Surrogate-model predictions

With ML-predicted r²SCAN, we obtain for Ca migration by the interstitial mechanism in SiC (P63mc) (4H, charge +2) a migration barrier of 2.33 eV.